Machine-learning estimates, not calculations

{"compound": "TiGa3(001) [I4/mmm] on a Ba3SnO(110) [Pm-3m] substrate", "method": "surrogate r²SCAN+rVV10", "separation work [J/m2]": 1.06}
{"compound": "Ir(100) [Fm-3m] on a Ta2C(10-10) [P-3m1] substrate", "method": "surrogate r²SCAN+rVV10", "separation work [J/m2]": 7.4}